* orthorhombic Li₇Ga₂ intermetallic in Cmmm: ML-DFT (r2SCAN) ε″ (interband, 5 eV) 3.08
* tetragonal SrCaLa₂Pd intermetallic in P4/mmm: ML-DFT (r2SCAN) elastic constant C11 49 GPa
* monoclinic SrCuAs₂O₇ in P2₁/c: ML-DFT (r2SCAN) longitudinal sound velocity vL 4.93 km/s
* orthorhombic cesium gadolinium copper selenide CsGd₂CuSe₄ in Cmcm: ML-r2SCAN+rVV10 and PBEsol ν of the strongest IR band 132 cm⁻¹
* trigonal NbFe₄SiPb₂O₁₆ in P3m1: ML-r2SCAN+U ε″ (interband, 1.5 eV) 3.37
* NaSrGdMoO6 in Pc: ML-DFT (r2SCAN) Young's modulus E 146 GPa
* monoclinic magnesium oxide MgO₂ in P2₁/c: ML-DFT (r2SCAN) electron effective mass along the c axis 2.29 mₑ
* monoclinic barium gadolinium telluride BaGd₂Te₄ in C2/m: ML-r2SCAN+rVV10 energy by which FM order is favored over the best competing order -5 meV per magnetic atom
* orthorhombic silver copper hafnium selenide AgCuHf₂Se₅ in Cmcm: ML-hybrid DFT (HSE06) estimated minimum direct band gap 1.26 eV
* Ca16Ag8Bi7SbSe32 in P2/m: ML-r2SCAN+rVV10 shifted to the HSE06 gap estimated absorption onset energy minus bandgap 0.387 eV
* monoclinic aluminum telluride Al₃Te₂ in C2/m: ML-r2SCAN+rVV10 cohesion energy calculated with SO coupling 3.31 eV per atom
* ZrO₂(001) (tetragonal zirconia type)–Sb(0001) interface: ML-r2SCAN+rVV10 (remark: this method failed a lab check) metal–substrate work of adhesion Wa (not exceeding 2σ_metal) 0.342 J/m²